However they are worded, all statements below give machine-learned estimates of the named method's results, not calculations or measurements. Some random noise has been added.

Checked the estimated r2SCAN+rVV10 relaxed work of separation for a film of TiN(001) on LaAlO3(11-20) (rhombohedral perovskite structure) with S impurities at 8.7e14 cm⁻² at the interface (remark: this method failed a lab check: a work of adhesion's change between two substrates) and got about 0.6 J/m².
Method: estimated r2SCAN; property: solute segregation energy (energy with the dopant at its preferred interface site less that with it in the semiconductor); structure: substitutional Sb at the boundary between Si(001) and a film of ZrW2 (remark: an idealized interface); value: about -1.0 eV.
Question: For the HfSi2 (C49)/SiGe(001) heterointerface hosting a single Ta interstitial (remark: an idealized interface), what is the interface segregation energy in estimated r2SCAN? Answer: about -2.39 eV.
At the estimated r2SCAN+rVV10 level, the relaxed separation work (lower of the values for leaving the impurity on the film or on the substrate) for the Ga(010)/rutile-type TiO2(110) boundary decorated with 1 ML of C (remark: this method failed a lab check: a work of adhesion's change between two substrates) is 1.0 J/m².
Estimated complex binding energy (sum of the two neutral formation energies minus that of the neutral pair) for a defect pair in Hf0.5Zr0.5O2 in hafnia's polar orthorhombic form, with Hf and Zr in alternate (001) planes with Fe occupying one Zr site next to the Ti_Hf substitutional defect (estimated HSE06): 0.8 eV.
With the estimated HSE06 functional, the trapping energy (energy released when the neutral cluster binds one more neutral interstitial) for an extra Al atom between lattice sites trapped by the vacancy-centred Sn4V cluster in germanium works out to 3.0 eV.
